Estimated by a model fitted to DFT

With estimated r2SCAN+rVV10, we obtain for the Ta<sub>2</sub>O<sub>5</sub>(110)/Ti(0001) interface (remark: this method failed a lab check: a work of adhesion's change between two substrates) a work of separation of 3.1 J/m².